* Na2Ni2Mo3O12 (#33), vacancy-mediated sodium self-diffusion, ion charge: 2, path: the easiest: ML-r2SCAN+U on a learned potential's paths Em 0.94 eV
* SrTbAgTe3 (#63), silver diffusing interstitially, ion charge: 1, path: the easiest: ML-HSE06 on a learned potential's paths Em 0.63 eV
* Sr3Al2As4 (#15), strontium diffusing interstitially, ion charge: 3, path: the easiest: ML-r2SCAN+rVV10 on a learned potential's paths Em 0.69 eV
* BaFe12O19 (P63/mmc), Fe migration by the vacancy mechanism, charge: 2, path: the easiest: ML-r2SCAN on a learned potential's paths Em 1.37 eV
* Ta3O4 (#176), oxygen diffusing interstitially, path: the easiest: ML-r2SCAN on a learned potential's paths Em 1.23 eV
* GaAlSb2 (#115), aluminum diffusing interstitially, ion charge: 3, path: the easiest: ML-HSE06 on a learned potential's paths Em 0.70 eV
* Ba3Lu2TcO9 (#164), vacancy-mediated barium self-diffusion, path: the easiest: ML-r2SCAN+rVV10 on a learned potential's paths Em 3.07 eV
* ZnTe (#186), vacancy-mediated zinc self-diffusion, ion charge: 2, path: the easiest: ML-r2SCAN+rVV10 on a learned potential's paths Em 1.18 eV
* CdSnP2 (#122), cadmium diffusing interstitially, ion charge: 2, path: the easiest: ML-r2SCAN on a learned potential's paths Em 0.39 eV
* SrCaFe4C4 (#139), vacancy-mediated carbon self-diffusion, path: the easiest: ML-r2SCAN on a learned potential's paths Em 2.63 eV
* Zn2WO5 (#5), vacancy-mediated zinc self-diffusion, ion charge: 2, path: the easiest: ML-r2SCAN on a learned potential's paths Em 0.75 eV
* Ni2GeO4 (#227), vacancy-mediated nickel self-diffusion, ion charge: 2, path: the easiest: ML-r2SCAN+U on a learned potential's paths Em 1.04 eV
* Sc2O3 (#60), vacancy-mediated oxygen self-diffusion, ion charge: -2, path: the easiest: ML-r2SCAN on a learned potential's paths Em 0.82 eV
* CaZn2ReO6 (#15), vacancy-mediated calcium self-diffusion, ion charge: 2, path: the easiest: ML-HSE06 on a learned potential's paths Em 1.79 eV
* LiAg7Rh8S16 (#8), vacancy-mediated lithium self-diffusion, ion charge: 1, path: the easiest: ML-HSE06 on a learned potential's paths Em 0.95 eV
* Y2GeTaN5 (#36), vacancy-mediated tantalum self-diffusion, ion charge: 2, path: the easiest: ML-HSE06 on a learned potential's paths Em 2.73 eV